Learned estimates of DFT results for known or invented materials (not first-principles results)

Q: What does ML-r²SCAN with HSE06's shift give for a-(Sc₂O₃)₀.₅₂(Ta₂O₅)₀.₄₈ (remark: a learned potential made the glass; this method failed a lab check)?
A: The predicted optical band gap (Tauc) is 4.89 eV.

Q: What does ML-r²SCAN with HSE06's shift give for a-(HfO₂)₀.₅₅(SiO₂)₀.₂₄(MgO)₀.₁₅(TiO₂)₀.₀₆ (remark: a learned potential made the glass; this method failed a lab check)?
A: The predicted optical band gap (Tauc) is 4.58 eV.

Task: estimate the ML-r²SCAN with HSE06's shift result for a-(SiO₂)₀.₄₉(BaO)₀.₂₆₅(ZrO₂)₀.₂₂₄(Y₂O₃)₀.₀₂ (remark: a learned potential made the glass; this method failed a lab check).
Answer: predicted optical band gap (Tauc) 5.76 eV

Task: estimate the ML-r²SCAN with HSE06's shift result for amorphous Te56Ti44 oxide (remark: a learned potential made the glass; this method failed a lab check).
Answer: predicted optical band gap (Tauc) 3.59 eV

Task: estimate the ML-r²SCAN with HSE06's shift result for a-(SiO₂)₀.₅₄₁(MgO)₀.₃₇₈(B₂O₃)₀.₀₈₁ (remark: a learned potential made the glass; this method failed a lab check).
Answer: predicted optical band gap (Tauc) 6.34 eV

Q: What does ML-r²SCAN with HSE06's shift give for a-Ni₃₁As₅Te₆₄ (remark: a learned potential made the glass; this method failed a lab check)?
A: The predicted optical band gap (Tauc) is 1.11 eV.

Q: What does ML-r²SCAN with HSE06's shift give for amorphous Ge23Te34Se43 (remark: a learned potential made the glass; this method failed a lab check)?
A: The predicted optical band gap (Tauc) is 1.04 eV.

Q: What does ML-r²SCAN with HSE06's shift give for amorphous Nb51Ti26Hf23 oxide (remark: a learned potential made the glass; this method failed a lab check)?
A: The predicted optical band gap (Tauc) is 4.17 eV.